# Machine-learning estimates for materials that may not exist (not first-principles results)

When the (110) surface of Na2NiSeS in Cmc21 is calculated with ML-DFT-r2SCAN, the γ_surf is 0.40 J/m².

When Ba3Hf on amorphous HfSiO4 is calculated with ML-DFT-r2SCAN (remark: a learned potential made the glass; this method failed a lab check), the effective work function is 3.61 eV.

We ran ML-DFT-r2SCAN on a V_O[0] center in Ac2O2(CN2) in Cmce, orthorhombic (oxygen chemical potential at its upper limit) and found that its defect formation energy is 6.40 eV.

We ran ML-DFT-r2SCAN on a SrVO3 contact to BP(001) and found that its interfacial energy per unit area (γ_int) is -0.57 J/m².

We ran ML-DFT-r2SCAN on Pt3Ag3Ga in P213, cubic and found that its r2SCAN plasma frequency is 3.69 eV.

We ran ML-r2SCAN+U on ZrTiNbV3O12 in P1, triclinic and found that its average electron effective mass is 4.6 m₀.

We ran ML-DFT-r2SCAN on amorphous Si70Sc19La11 oxynitride with 28% N (remark: a learned potential made the glass) and found that its predicted energy gap including band tails is 3.30 eV.

When Fm-3m InTe(110) on Fd-3m ZnGa2O4(110) is calculated with ML-r2SCAN+rVV10 with HSE06 band edges (remark: this method failed a lab check), the ΦBn is 0.76 eV.

When Cs2SnSi3As6 in C2/c is calculated with ML-DFT-r2SCAN, the G-modulus is 17.7 GPa.

We ran an ML model of a dielectric-dependent hybrid + spin-orbit coupling on the β-AlInxGa1−xO3 (x = 0.25)/β-Al1.25In0.5Ga0.25O3 interface on β-Al0.75Ga1.25O3(001) (remark: this method failed a lab check) and found that its hole barrier from β-AlIn0.25Ga0.75O3 into β-Al1.25In0.5Ga0.25O3 is -0.09 eV.

We ran an ML model of the study of a defect (r2SCAN, against HSE06's band edges) on a Mg_Tm center in BaTm2O4 in Cmcm, orthorhombic (remark: further charges may be stable) and found that its defect formation energy (DFE) with EF at the center of the band gap, under defect-favoring growth conditions is 0.43 eV.

When SrAg(SeO3)2 in I-4m2, tetragonal is calculated with ML-DFT-r2SCAN, the average electron effective mass is 6.6 m₀.

When ZrRh5In2 (103) in I4/mmm, tetragonal is calculated with ML-DFT-r2SCAN, the workfunction is 4.32 eV.

When amorphous Ge17Sb8S75 is calculated with ML-r2SCAN+D3 (remark: a learned potential made the glass), the formation energy E_f is -0.15 eV/atom.

We ran ML-DFT-r2SCAN on BaCrCuAs2 in I-4m2, tetragonal and found that its formation energy per atom is -0.73 eV/atom.

When CuSiGeW in Pmmm, orthorhombic is calculated with ML-DFT-r2SCAN, the G-modulus is 78 GPa.

When HfWO5 in Pnma, orthorhombic is calculated with ML-DFT-r2SCAN, the average electron effective mass is 0.95 m₀.

We ran ML-r2SCAN+rVV10 on a P6/mmm NbAu2(11-20)/R-3 CaSnO3(0001) junction, lattice match 2 (remark: this method failed a lab check) and found that its work of separation W_sep is 1.17 J/m².

We ran ML-DFT-r2SCAN on largely disordered Ti3Sr on amorphous Al2O3 with 4.5 O/nm² between them (remark: a learned potential made the glass) and found that its unrelaxed W_sep is 3.05 J/m².

We ran ML-DFT-r2SCAN on HfRh on GaSb(001) and found that its interfacial energy per unit area (γ_int) is 0.42 J/m².

We ran ML-r2SCAN+rVV10 on TiN(001) bonded to TiSi2(111) (C54 type) (remark: this method failed a lab check) and found that its work of separation W_sep is 1.44 J/m².

We ran ML-DFT-HSE06 on Sc4Zr3N8 in P4132 and found that its predicted bandgap energy is 1.34 eV.

We ran ML-DFT-r2SCAN on amorphous Ni56Co23B17C4 alloy (remark: a learned potential made the glass) and found that its ρ is 8.37 g cm⁻³.

We ran ML-r2SCAN with HSE06's shift on amorphous Te73Si27 oxide (remark: a learned potential made the glass; this method failed a lab check) and found that its predicted optical band gap Eg from the Tauc plot is 3.67 eV.